formula	symmetry	functional	highest infrared-active longitudinal optical mode frequency [1/cm]
Ca₂La₂O₂Te₃	C2/m	ML-r2SCAN+rVV10 and r2SCAN	511
FrSbF₆	R3̄	ML-DFT-r2SCAN	669
AgAlSiTe₄	I4̄	ML-DFT-r2SCAN	362
NaYCl₄	Pbcn	ML-r2SCAN and r2SCAN+rVV10	313
HfZr₂O₆	C2/m	ML-r2SCAN+rVV10 and r2SCAN	811
Rh(MoO4)2	C2/m	ML-PBEsol+U	998
Sn₂PoTe	P2₁/m	ML-r2SCAN+rVV10 and r2SCAN	138
NaPb₂AcS₄	I4/mmm	ML-r2SCAN and r2SCAN+rVV10	253
Ba₅Au₂S₈	I4/mmm	ML-DFT-r2SCAN	346
La₆Sn₂Ge₂Te₁₀S₃	Pnma	ML-r2SCAN+rVV10 and r2SCAN	289
Ca2YMoO6	C2/m	ML-r2SCAN+U and HSE06	774
Cs₂ThI₆	Fm3̄m	ML-r2SCAN+rVV10 and r2SCAN	165